Surrogate-model predictions

When oxygen-site sulfur next to silicon-site phosphorus in α-quartz SiO₂ is calculated with ML-predicted HSE06 hybrid DFT, the pair binding energy for neutral defects (positive means attraction) is 0.74 eV.
When an interstitial lithium atom next to a substitutional nickel dopant in diamond-cubic Ge [Fd3̄m] is calculated with surrogate HSE06 hybrid DFT, the pair binding energy for Ni_{Ge} (q = 0) + Liᵢ (q = +1) → (Ni_{Ge}–Liᵢ) (q = +1) (positive means attraction) is 0.29 eV.
We ran ML-predicted HSE06 hybrid DFT on interstitial Cu next to interstitial Li in rutile TiO2 [P42/mnm] and found that its pair binding energy for Fermi level in the middle of the gap (positive means attraction) is 0.11 eV.
We ran estimated HSE06 hybrid DFT on interstitial C next to interstitial K in alpha-Al2O3 [R-3c] and found that its pair binding energy for Cᵢ (q = 0) + Kᵢ (q = +1) → (Cᵢ–Kᵢ) (q = +1) (positive means attraction) is 0.57 eV.
When a substitutional tin dopant next to a substitutional magnesium dopant in Si-I is calculated with ML-HSE06 hybrid DFT, the pair binding energy for neutral defects (positive means attraction) is 0.61 eV.
When zirconium-site tantalum next to zirconium-site aluminum in monoclinic ZrO₂ [P2₁/c] is calculated with ML-estimated HSE06 hybrid DFT, the pair binding energy for Al_{Zr} (q = -1) + Ta_{Zr} (q = 0) → (Al_{Zr}–Ta_{Zr}) (q = -1) (positive means attraction) is 0.09 eV.
When Al on Ga's site next to Se on N's site in wurtzite GaN [P63mc] is calculated with ML-estimated HSE06 hybrid DFT, the pair binding energy for neutral defects (positive means attraction) is -0.09 eV.
When indium-site beryllium next to indium-site boron in zinc-blende InP is calculated with estimated HSE06 hybrid DFT, the pair binding energy for neutral defects (positive means attraction) is -0.16 eV.
We ran ML-estimated HSE06 hybrid DFT on S on Ge's site next to interstitial H in zinc-blende SiGe [F-43m] (an ordered alloy) and found that its pair binding energy for Fermi level at the conduction band minimum (positive means attraction) is 0.79 eV.
We ran estimated HSE06 hybrid DFT on boron-site calcium next to boron-site aluminum in hexagonal BN and found that its pair binding energy for Al_{B} (q = 0) + Ca_{B} (q = +1) → (Al_{B}–Ca_{B}) (q = +1) (positive means attraction) is 0.99 eV.
We ran ML-estimated HSE06 hybrid DFT on an interstitial nitrogen atom next to oxygen-site sulfur in HfO₂ (hafnium oxide) [Pca2₁] and found that its pair binding energy for S_{O} (q = +2) + Nᵢ (q = +1) → (S_{O}–Nᵢ) (q = +3) (positive means attraction) is 1.03 eV.
We ran ML-HSE06 hybrid DFT on an interstitial hydrogen atom next to carbon-site chlorine in 3C-SiC [F4̄3m] and found that its pair binding energy for Cl_{C} (q = +1) + Hᵢ (q = +1) → (Cl_{C}–Hᵢ) (q = +2) (positive means attraction) is 1.89 eV.